Compound  Space group  Case  Method  Remark  Result
Zr2TaPd2AuSe4  P4/nmm  -  ML-r2SCAN+D4  -  bulk modulus 70 GPa
SrCu3O4  P-62c  neutral v_O, oxygen-rich environment  ML-r2SCAN  -  E_f 2.51 eV
NiScAlS4  P4122  -  ML-r2SCAN+rVV10  -  m_e* 1.16 m_0
ZnMnTeO6 (30-32)  P321  -  ML-r2SCAN  -  energy of adsorption of OH (r²SCAN meta-GGA) 0.80 eV
copper  -  isolated Hf solute atom  ML-r2SCAN  -  heat of solution with respect to the pure elemental solute 0.60 eV
GaAs/GaAs0.9375Sb0.0625 on GaAs(001)  -  -  ML-HSE06 with spin–orbit coupling  this method failed a lab check  conduction band offset E_c(GaAs0.9375Sb0.0625) − E_c(GaAs) -0.05 eV
Gd3Si5/cadmium telluride (001) Schottky contact  -  -  ML-r2SCAN  -  energy per unit interface area -0.06 J/m2
lanthanum trialuminide  R-3m  neutral v_Al, aluminum-rich environment  ML-r2SCAN  -  E_f 1.34 eV
CsKSbAs  P-62m  (10-10) surface, from the bulk band edges  ML-HSE06  -  valence band maximum below the vacuum level 2.35 eV
ruthenium dioxide/Cd2SeTe(001) Schottky contact  -  -  ML-r2SCAN  -  energy per unit interface area 0.03 J/m2
silver  -  isolated Ge solute atom  ML-r2SCAN  -  heat of solution with respect to the pure elemental solute 0.46 eV
Ra5(BS3)3F  Pnma  -  ML-r2SCAN  -  m_e* 2.11 m_0